Rough figures, taken from calculations and perturbed at random.

The predicted metastable (0/-1) thermodynamic transition level above the valence band edge for the Ca-S pair (CaHf–SO) in m-HfO₂, using approximate r2SCAN, is about 2.0 eV.
Approximate r2SCAN ΔE_m ([0 0 1] direction) for V_{Zr}-mediated La_{Zr} diffusion in monoclinic ZrO₂ (-5 charge state): about 3.12 eV.
Q: What is the approximate HSE06 (+1/0) thermodynamic transition level above the valence band edge for the C-H pair (C_{Si}–Hᵢ) in 4H-SiC? A: 1.5 eV.
Question: For the Si/amorphous Ti₀.₅₀Si₀.₅₀ interface (sample 3) with Ga in place of Si at site 4 of layer 1 (neighboring atoms: 4 Ti and 4 Si), what is the segregation energy relative to the bulk in approximate HSE06 (Ansatz, unrelaxed)? Answer: -1.32 eV.
For lead substituted for germanium or silicon at the interface of Si₀.₇₅Ge₀.₂₅ grown on Si(110) (impurity sheet density 1.19×10¹⁴ cm⁻²) (remark: the alloy is an ordered stand-in), the band offset shift (Si₀.₇₅Ge₀.₂₅ − Si) expected from approximate r2SCAN is 0.0 eV.
[approximate r2SCAN] The ΔG_seg (bulk → GB) for germanium in copper at 750 K is about -0.4 eV.
